Task: estimate the ML-HSE06 result for K2Be(SO4)2·2H2O (space group P21/c, #14).
Answer: electronic permittivity 2.2

Task: estimate the ML-HSE06 result for Al2Sn4Se7 (space group P-1, #2).
Answer: electronic permittivity 9

Q: What does ML-HSE06 give for CsRb2VTe4 (space group P212121, #19)?
A: The electronic permittivity is 5.2.

Q: What does ML-HSE06 give for Li2MnCrO4 (space group C2/c, #15)?
A: The electronic permittivity is 4.3.

Task: estimate the ML-HSE06 result for Cd3IrO6 (space group P21/c).
Answer: electronic permittivity 7.0

Task: estimate the ML-r²SCAN result for Cs4K6Sn3Se11 (space group Cmc21).
Answer: electronic permittivity by r2SCAN 4.0

Task: estimate the ML-r²SCAN result for LiCuO (space group I4/mmm, #139).
Answer: electronic permittivity by r2SCAN 5.3

Task: estimate the ML-r2SCAN and r2SCAN+rVV10 result for BaScAgTe3 (space group Cmcm, #63).
Answer: electronic permittivity 9

Q: What does ML-HSE06 give for Li7MgSi8O7N9 (space group P-1)?
A: The electronic permittivity is 3.2.

Task: estimate the ML-HSE06 result for K2Li2SiO4 (space group P-1, #2).
Answer: electronic permittivity 2.5

Q: What does ML-r²SCAN give for Sr5Zn6Cd4Se6O9 (space group Cc)?
A: The electronic permittivity is 5.1.

Task: estimate the ML-r²SCAN result for La3ScO6 (space group Cmc21, #36).
Answer: electronic permittivity 4.1

Q: What does ML-r²SCAN give for Mg3MoO6 (space group R-3, #148)?
A: The electronic permittivity is 4.2.

Q: What does ML-r²SCAN give for Pr2Be2SiO7 (space group P-421m, #113)?
A: The electronic permittivity is 3.5.

Task: estimate the ML-r²SCAN result for RbLaSi(TiN2)4 (space group I-4, #82).
Answer: electronic permittivity by r2SCAN 7.4

Task: estimate the ML-r²SCAN result for Ba3Sr2BeV2O14 (space group P21, #4).
Answer: electronic permittivity by r2SCAN 3.3